Q: What does ML-HSE06 give for Mg2SnSe4 (P4122)?
A: The ε$_{inf}$ is 6.44.